Estimated by a model fitted to DFT

{"formula": "tetragonal BaS3(100)/cubic LaP(100)", "xc": "surrogate r2SCAN+rVV10", "work of separation (WoS) [J/m2]": 1.07}
{"formula": "tetragonal Hf3Si2(100)/cubic CoGa(110)", "xc": "surrogate r2SCAN+rVV10", "work of separation (WoS) [J/m2]": 3.42}
{"formula": "cubic Rb2PbCl6(111)/rhombohedral BaSiF6(11-20)", "xc": "surrogate r2SCAN+rVV10", "work of separation (WoS) [J/m2]": 0.32}
{"formula": "tetragonal BaCu2O2(100)/rhombohedral Bi2Te3(0001)", "xc": "surrogate r2SCAN+rVV10", "work of separation (WoS) [J/m2]": 0.55}